monoclinic BaPd(SO₃)₂ (C2/c)
functional: ML-r²SCAN
static permittivity: 6.9

triclinic C₅Al₄S₁₁ (P1)
functional: ML-HSE06
estimated band gap: 2.30 eV

HfSb/a-HfO₂ interface, with 2 interfacial O atoms per nm²
functional: ML-r²SCAN
remark: a learned potential made the glass; this method failed a lab check
effective work function: 3.70 eV

barium (110)/Li-terminated lithium aluminate (101)
functional: ML-r2SCAN+rVV10 with HSE06 band edges
electron barrier: 0.82 eV

orthorhombic ZnBeP₂ON₄(110) (Cmc2₁), from the bulk band edges
functional: ML-r²SCAN
ionization energy: 6.72 eV

orthorhombic bilayer calcium ruthenate (Ca₃Ru₂O₇) (Ccce), O hopping between interstitial positions, path: the easiest
functional: ML-r2SCAN on a learned potential's paths
migration barrier: 1.17 eV

Sr₀.₅Pb₀.₅Zr₀.₅Hf₀.₅O₃/potassium tantalate interface on SrTiO₃(001)
functional: an ML model of a dielectric-dependent hybrid+SOC
remark: this method failed a lab check
hole barrier from the first layer into the second: 1.22 eV

non-crystalline GeTe (atomic ratio Ge:Te = 18:82)
functional: ML-r2SCAN+D3
remark: a learned potential made the glass
formation energy: 0.09 eV/atom

Im-3m K(110) on P63/mmc WS2(0001)
functional: ML-r2SCAN+rVV10 with HSE06 band edges
remark: this method failed a lab check
electron barrier: 0.39 eV

AuBe/a-SiO₂ interface
functional: ML-r²SCAN
remark: a learned potential made the glass; this method failed a lab check
effective work function: 4.14 eV

Ti₂Pd/AlGaN₂ (0001) contact
functional: ML-r2SCAN with HSE06 band edges
remark: this method failed a lab check
electron barrier: 0.89 eV

non-crystalline Al–Si–Ta–Y–O (18.5 at.% Al, 10.5 at.% Si, 4 at.% Ta, 3.3 at.% Y and 63.7 at.% O)
functional: ML-r²SCAN
remark: a learned potential made the glass
estimated gap with tail states: 4.13 eV